Estimates for ideal, clean interfaces

According to ML-r²SCAN+rVV10, Fddd TiSi2(001) on P63/mmc C(0001) has a work of interfacial separation of 0.4 J m⁻².
According to ML-r²SCAN+rVV10, cubic SrTiO$_3$ (100) covered by tetragonal HgI$_2$ (001) has a work of interfacial separation of 0.4 J m⁻².
According to ML-r²SCAN+rVV10, R-3 CrI3(0001) on R-3m RbTmO2(0001) has a work of interfacial separation of 0.3 J m⁻².
According to ML-r²SCAN+rVV10, the interface between Pt$_3$Sn (111) and NaTaO$_3$ (120) (orthorhombic perovskite type) (remark: this method failed a lab check: a work of adhesion's change between two substrates) has a work of separation (WoS) of 0.9 J m⁻².
At the ML-r²SCAN+rVV10 level, Pnma IrSi(011) on P4/mmm FePt(101) shows a work of interfacial separation of 3 J m⁻².
At the ML-r²SCAN+rVV10 level, P6/mmm MgB2(10-11) on Fd-3m LaRu2(110) shows a work of interfacial separation of 3.4 J m⁻².
At the ML-r²SCAN+rVV10 level, P-3m1 SnS2(0001) on I4122 CdAs2(100) shows a work of interfacial separation of 0.5 J m⁻².
At the ML-r²SCAN+rVV10 level, Fm-3m Pb(100) on R3m GeTe(11-20) (remark: this method failed a lab check: work of separation) shows a work of interfacial separation of 0.6 J m⁻².
At the ML-r²SCAN+rVV10 level, P4/mmm BaNb4O6(001) on Fd-3m MgRh2O4(100) (remark: this method failed a lab check: work of separation) shows a work of interfacial separation of 2.8 J m⁻².
According to ML-r²SCAN+rVV10, cubic ZrW$_2$ (110) covered by cubic NiSi$_2$ (110) has a work of interfacial separation of 4.3 J m⁻².
According to ML-r²SCAN+rVV10, tetragonal MnGa (001) covered by cubic ScPt$_3$ (100) has a work of interfacial separation of 5.3 J m⁻².
According to ML-r²SCAN+rVV10, P6222 NbSi2(0001) on Fm-3m Th(100) has a work of interfacial separation of 2.9 J m⁻².
At the ML-r²SCAN+rVV10 level, tetragonal Ti$_5$Se$_4$ (100) covered by cubic Ta$_3$Al$_2$C (110) shows a work of interfacial separation of 1.6 J m⁻².
According to ML-r²SCAN+rVV10, cubic ZrC (100) covered by tetragonal FePd (001) has a work of interfacial separation of 3.6 J m⁻².
According to ML-r²SCAN+rVV10, Fm-3m TbTe(100) on P6/mmm CoSn(0001) has a work of interfacial separation of 1.9 J m⁻².
At the ML-r²SCAN+rVV10 level, orthorhombic In$_4$Te$_3$ (010) covered by cubic CoSi (100) (remark: this method failed a lab check: work of separation) shows a work of interfacial separation of 0.9 J m⁻².
At the ML-r²SCAN+rVV10 level, I4/mcm V5Si3(100) on P4/mmm TiAlN2(001) [rock salt (100)] shows a work of interfacial separation of 3.4 J m⁻².
According to ML-r²SCAN+rVV10, I4/mmm Pt2Si(100) on Pm-3m VTc(100) has a work of interfacial separation of 4.3 J m⁻².
According to ML-r²SCAN+rVV10, Pa-3 MgSe2(100) on R-3m CuRhO2(10-14) has a work of interfacial separation of 1.4 J m⁻².
According to ML-r²SCAN+rVV10, the interface between La (001) and TiC (110) (rock salt type) (remark: this method has passed no lab check, and failed one on pairs that react) has a work of separation (WoS) of 3.3 J m⁻².
According to ML-r²SCAN+rVV10, Pm-3m YZn(110) on Pm-3m FeNi3(111) has a work of interfacial separation of 3.6 J m⁻².
At the ML-r²SCAN+rVV10 level, rhombohedral LiPb (11$\bar{2}$0) covered by tetragonal Nb$_5$Te$_4$ (110) shows a work of interfacial separation of 0.6 J m⁻².
At the ML-r²SCAN+rVV10 level, rhombohedral KBiS$_2$ (11$\bar{2}$0) covered by cubic Pd (111) (remark: this method failed a lab check: work of separation) shows a work of interfacial separation of 1.5 J m⁻².
According to ML-r²SCAN+rVV10, tetragonal AlGaAs$_2$ (100) [zincblende (110)] covered by tetragonal Gd$_2$BiO$_2$ (103) (remark: this method failed a lab check: work of separation) has a work of interfacial separation of 1 J m⁻².
At the ML-r²SCAN+rVV10 level, tetragonal HgCdTe$_2$ (112) [zincblende (110)] covered by cubic HfRu (110) (remark: this method failed a lab check: work of separation) shows a work of interfacial separation of 2.1 J m⁻².
At the ML-r²SCAN+rVV10 level, cubic Co$_2$FeAl (100) covered by cubic LuS (100) shows a work of interfacial separation of 2.4 J m⁻².
According to ML-r²SCAN+rVV10, cubic RbCaF$_3$ (100) covered by cubic InSb (100) has a work of interfacial separation of 0.6 J m⁻².
According to ML-r²SCAN+rVV10, Pm-3m Ni3Si(100) on Pm-3m YZn(100) has a work of interfacial separation of 4.4 J m⁻².
According to ML-r²SCAN+rVV10, I41/amd LuPO4(100) on I4/mmm Bi2O2Se(101) has a work of interfacial separation of 0.4 J m⁻².
At the ML-r²SCAN+rVV10 level, rhombohedral InF$_3$ (01$\bar{1}$2) covered by cubic NiAl (110) (remark: this method failed a lab check: work of separation) shows a work of interfacial separation of 1.1 J m⁻².
According to ML-r²SCAN+rVV10, cubic SrMnO$_3$ (100) covered by cubic ThN (100) (remark: this method failed a lab check: work of separation) has a work of interfacial separation of 4.6 J m⁻².
At the ML-r²SCAN+rVV10 level, cubic GeTe (110) covered by hexagonal Ru$_2$B$_3$ (10$\bar{1}$0) (remark: this method failed a lab check: work of separation) shows a work of interfacial separation of 1.8 J m⁻².